Surrogate-model predictions

| compound | method | remark | W_sep [J/m²] |
|---|---|---|---|
| NdCd(100)/Cs(100) | estimated r²SCAN+rVV10 | - | 0.67 |
| Zn(0001)/Sb2Se3(100) | estimated r²SCAN+rVV10 | this method failed a lab check: work of separation | 0.36 |